Approximate values from a learned model for real and hypothetical materials (not first-principles results)

Calculations on a rock-salt NdS(100) contact to orthorhombic K2Se3(110), coincidence cell 3 with ML-r²SCAN+rVV10 with HSE06 band edges (remark: this method failed a lab check; 4f levels left out) yield an electron barrier height of 0.42 eV.
With ML-r²SCAN+U+rVV10, we obtain for BiFeKCl6 (P312) a conduction-band effective mass of 10.0 m_0.